Machine-learning estimates, not calculations

Q: What does ML-predicted r²SCAN+rVV10 give for CuZn(110) on KCl(110) (rock salt structure) (remark: this method failed a lab check: a work of adhesion's change between two substrates)?
A: The separation work is 0.42 J/m^2.